Cs2CoF6 in Fm-3m, (111) surface, from the bulk band edges by ML-r2SCAN+U => valence band maximum below the vacuum level 7.79 eV
AcPS4 in C2/m, (100) surface, from the bulk band edges by ML-HSE => valence band maximum below the vacuum level 6.85 eV
CaAl2HfO6 in P21/m, (10-1) face, from the bulk band edges by ML-HSE => valence band maximum below the vacuum level 7.09 eV
CaVOF4 in Fdd2, (100) face, from the bulk band edges by ML-r2SCAN+U => valence band maximum below the vacuum level 6.86 eV